Estimated by a model fitted to DFT

- cubic LaS(100) on a rhombohedral LiPb(011̄2) substrate: estimated r2SCAN+rVV10 work of separation W_sep 0.83 J m-2
- tetragonal ZrS(001) on a Chevrel-phase Mo₃Te₄(101̄1) substrate: estimated r2SCAN+rVV10 work of separation W_sep 0.7 J m-2
- L10 NbIr(101) on a β-TeO₃(0001) substrate: estimated r2SCAN+rVV10 (remark: this method failed a lab check: work of separation) work of separation W_sep 5.22 J m-2
- P63/mmc Ti(0001) on I-42d CuInS2(101): estimated r2SCAN+rVV10 (remark: this method failed a lab check: work of separation) work of separation W_sep 3.09 J m-2
- F-43m InP(111)B on P-3m1 SrZn2P2(0001): estimated r2SCAN+rVV10 work of separation W_sep 1.15 J m-2
- tetragonal PbTiO₃(100) on a rhombohedral TlErS₂(0001) substrate: estimated r2SCAN+rVV10 work of separation W_sep 0.28 J m-2
- trigonal Ta₂C(0001) on a hexagonal GaN(0001)B substrate: estimated r2SCAN+rVV10 (remark: this method failed a lab check: work of separation) work of separation W_sep 4.23 J m-2
- RuAl(110) on CdF₂(111): estimated r2SCAN+rVV10 (remark: this method failed a lab check: a work of adhesion's change between two substrates) work of separation W_sep 1.1 J m-2
- cubic CdSe(100) on an orthorhombic Rh₂S₃(100) substrate: estimated r2SCAN+rVV10 work of separation W_sep 1.01 J m-2
- rock-salt HoAs(100) on an orthorhombic SrH₂(011) substrate: estimated r2SCAN+rVV10 (remark: this method failed a lab check: work of separation) work of separation W_sep 0.86 J m-2
- P63/mmc TlInS2(10-12) on P63/mmc YSF(10-10): estimated r2SCAN+rVV10 work of separation W_sep 0.8 J m-2
- Ce(001) on TiB(101): estimated r2SCAN+rVV10 (remark: this method has passed no lab check, and failed one on pairs that react) work of separation W_sep 3.35 J m-2
- Mg(0001) on NaF(110) (rock salt structure): estimated r2SCAN+rVV10 (remark: this method failed a lab check: a work of adhesion's change between two substrates) work of separation W_sep 0.51 J m-2
- MAX-phase Ti₂AlN(0001) on a hexagonal LaCu₂(101̄0) substrate: estimated r2SCAN+rVV10 work of separation W_sep 3.75 J m-2
- cubic YbHg(100) on an orthorhombic GeAsSe(001) substrate: estimated r2SCAN+rVV10 (remark: this method failed a lab check: work of separation) work of separation W_sep 2.2 J m-2
- rhombohedral BaGeF₆(011̄2) on an orthorhombic Cd₂GeAs₄(001) substrate: estimated r2SCAN+rVV10 work of separation W_sep 0.29 J m-2
- P63/mmc WSe2(0001) on Cccm SrGa2Te4(010): estimated r2SCAN+rVV10 work of separation W_sep 0.3 J m-2
- orthorhombic Fe₃C(010) on a hexagonal MoTe₂(0001) substrate: estimated r2SCAN+rVV10 (remark: this method failed a lab check: work of separation) work of separation W_sep 1.21 J m-2
- fcc Pd(100) on a trigonal Ti₆O(0001) substrate: estimated r2SCAN+rVV10 work of separation W_sep 5.7 J m-2
- trigonal MgI₂(0001) on a monoclinic ZnSiO₃(100) substrate: estimated r2SCAN+rVV10 work of separation W_sep 0.37 J m-2
- hexagonal Tm(0001) on a bcc Li(110) substrate: estimated r2SCAN+rVV10 work of separation W_sep 1.6 J m-2
- orthorhombic Al₄CO₄(010) on an orthorhombic LaGaO₃(110) substrate: estimated r2SCAN+rVV10 work of separation W_sep 2.63 J m-2
- CsCl-type LiTl(110) on a hexagonal Hf(101̄0) substrate: estimated r2SCAN+rVV10 work of separation W_sep 2.14 J m-2
- tetragonal Ta₂Ni(101) on a tetragonal BaTiO₃(210) substrate: estimated r2SCAN+rVV10 (remark: this method failed a lab check: work of separation) work of separation W_sep 2.76 J m-2